Machine-learning estimates, not calculations

{"formula": "cubic CsCl(100) covered by tetragonal TiAl(110)", "xc": "surrogate r2SCAN+rVV10", "remark": "this method failed a lab check: work of separation", "work of separation [J/m²]": 0.59}
{"formula": "TiN(001) on NbC(001) (rock salt structure)", "xc": "surrogate r2SCAN+rVV10", "remark": "this method has passed no lab check, and failed one on pairs that react", "work of separation [J/m²]": 1.32}
{"formula": "Im-3m V(100) on Pnnm PtO2(010)", "xc": "surrogate r2SCAN+rVV10", "remark": "this method failed a lab check: work of separation", "work of separation [J/m²]": 7.12}
{"formula": "RuAl(110) bonded to scheelite-type CaWO4(112)", "xc": "surrogate r2SCAN+rVV10", "remark": "this method failed a lab check: a work of adhesion's change between two substrates", "work of separation [J/m²]": 0.76}